Surrogate-model predictions

Crystal	Functional	Remark	Result
HfB₂(10-11) with a NbRu(111) overlayer	surrogate r2SCAN+rVV10	-	separation work 4.6 J m⁻²
ThS₂(001) with a Bi₂Se₃(0001) overlayer	surrogate r2SCAN+rVV10	-	separation work 0.5 J m⁻²
ε-GaSe(0001) with a RhSi(110) overlayer	surrogate r2SCAN+rVV10	this method failed a lab check: work of separation	separation work 0.3 J m⁻²
Sn(100) with a ThNi₂(10-10) overlayer	surrogate r2SCAN+rVV10	-	separation work 3 J m⁻²
P6/mmm NdGa2(0001) on P-6m2 LiPd(0001)	surrogate r2SCAN+rVV10	-	separation work 3.2 J m⁻²
Cr(110) on a NiSi(011) substrate	surrogate r2SCAN+rVV10	this method has passed no lab check, and failed one on pairs that react	ideal work of separation (W_sep) 3.8 J m⁻²
PdSi(011) with an IrGe(101) overlayer	surrogate r2SCAN+rVV10	-	separation work 2.7 J m⁻²
NiGe(101) with a Zr₂Si(101) overlayer	surrogate r2SCAN+rVV10	-	separation work 3.4 J m⁻²